Machine-learning estimates, not calculations

Pm-3m MgAu (111)/Pbam Ru5Si3 (110) stack by ML-estimated r2SCAN+rVV10 -> work per unit area to separate the interface into two free surfaces 2.86 J m⁻²
I4/mmm SrGa4 (101)/Pm-3m Ni3Ge (111) stack by ML-estimated r2SCAN+rVV10 -> work per unit area to separate the interface into two free surfaces 2.73 J m⁻²